Output of a DFT surrogate for real and hypothetical materials.

[ML-r2SCAN with HSE06's shift] La0.81Zn0.19O1.41 glass (remark: a learned potential made the glass; this method failed a lab check): estimated Tauc gap = 4.57 eV